{"formula": "Cu3Au(111)/Ni2Si(210)", "xc": "ML-r2SCAN+rVV10", "remark": "this method failed a lab check", "work of separation [J/m²]": 3.16}
{"formula": "Si0.5625Ge0.4375–Al0.3125Ga0.6875As0.75Sb0.25 heterointerface, strained to Ge (110)", "xc": "ML-HSE06 with spin–orbit coupling", "remark": "this method failed a lab check", "hole barrier from the first layer into the second [eV]": -0.02}
{"formula": "melt-quenched amorphous (SiO2)0.642(La2O3)0.258(TiO2)0.101", "xc": "ML-HSE06", "remark": "a learned potential made the glass", "predicted gap with tail states [eV]": 5.07}
{"formula": "a-Ni68Al25P7 (at.%)", "xc": "ML-r2SCAN+rVV10", "remark": "a learned potential made the glass", "Young's modulus [GPa]": 128}
{"formula": "Ba10Zn2GaBi20", "sg": "P2/m", "case": "(001) surface", "xc": "ML-r2SCAN+rVV10", "surface energy [J/m²]": 0.47}
{"formula": "Zn(0001)/1L SnSe", "xc": "ML-r2SCAN+rVV10 with HSE06 band edges", "remark": "this method failed a lab check", "electron barrier [eV]": 0.70}
{"formula": "FeWSi2", "sg": "Amm2, No. 38", "xc": "ML-r2SCAN", "energy of formation [eV per atom]": -0.14}
{"formula": "Pa3SbN4(211)", "sg": "P4/mmm, No. 123", "case": "from the bulk band edges", "xc": "ML-HSE06", "ionization potential [eV]": 3.89}